Surrogate-model predictions

According to ML-predicted r2SCAN+rVV10, a film of TaP(101) [I4_1md] on RbTmS2(0001) [R-3m] (remark: this method failed a lab check: work of separation) has a work of separation of 0.45 J/m^2.

According to ML-predicted r2SCAN+rVV10, a film of Cu6Sn5(001) [C2/c] on Cd(0001) [P6_3/mmc] has a work of separation of 1.37 J/m^2.

According to ML-predicted r2SCAN+rVV10, a film of B13C2(01-12) [R-3m] on Hf5Si3(10-10) [P6_3/mcm] has a work of separation of 4.81 J/m^2.

At the ML-predicted r2SCAN+rVV10 level, a film of Ti(0001) [P6_3/mmc] on RuGe(100) [P2_13] (remark: this method failed a lab check: work of separation) shows a work of separation of 4.75 J/m^2.

According to ML-predicted r2SCAN+rVV10, a film of Ti3AlC2(0001) [P6_3/mmc] on IrGe4(10-10) [P3_121] has a work of separation of 3.9 J/m^2.

At the ML-predicted r2SCAN+rVV10 level, a film of PbTe(110) [Fm-3m] on CuGaO2(01-12) [R-3m] shows a work of separation of 0.54 J/m^2.

At the ML-predicted r2SCAN+rVV10 level, a film of Ta5Si3(110) [I4/mcm] on RuB2(001) [Pmmn] shows a work of separation of 5.2 J/m^2.

According to ML-predicted r2SCAN+rVV10, Pnma LaRhO3(110) on R-3c LaAlO3(0001) has a work of separation of 2.13 J/m^2.